Neural-network predictions for real and hypothetical materials (not first-principles results).

NaBC4O8 (Cmcm) / ML-HSE06 hybrid DFT / estimated band-gap energy 5.24 eV
BiZnSe$_{2}$Cl (P2$_{1}$/m) / an ML model of an optimally tuned hybrid with spin-orbit coupling / estimated band-gap energy 2.16 eV
NaLuSe2 (R-3m) / ML-HSE06 hybrid DFT / estimated band-gap energy 2.75 eV
BeP (P4$_{2}$/mnm) / ML-HSE06 hybrid DFT / estimated band-gap energy 1.28 eV
Cu$_{2}$AgAu$_{3}$Br$_{6}$ (Pc) / ML-HSE06 hybrid DFT / estimated band-gap energy 2.47 eV
Rb2MgSiSe4 (I-42m) / ML-HSE06 hybrid DFT / estimated band-gap energy 3.60 eV
Ho$_{2}$Si$_{2}$O$_{7}$ (I4$_{1}$/acd) / ML-DD-RSH-CAM with spin-orbit coupling (remark: 4f levels left out) / estimated band-gap energy 8.48 eV
AuTaWSe$_{4}$ (Cmcm) / ML-HSE06 hybrid DFT / estimated band-gap energy 0.53 eV
Ca2ZnSi3IrO10 (P21/c) / ML-HSE06 hybrid DFT / estimated band-gap energy 2.94 eV
Hf$_{5}$Ge$_{2}$ (C2/c) / ML-HSE06 hybrid DFT / estimated band-gap energy 0.00 eV
K$_{2}$GeTeSe$_{2}$ (C2/m) / ML-HSE06 hybrid DFT / estimated band-gap energy 1.91 eV
Cs2Li4S3 (I4/mmm) / ML-G0W0 with spin-orbit coupling / estimated band-gap energy 4.57 eV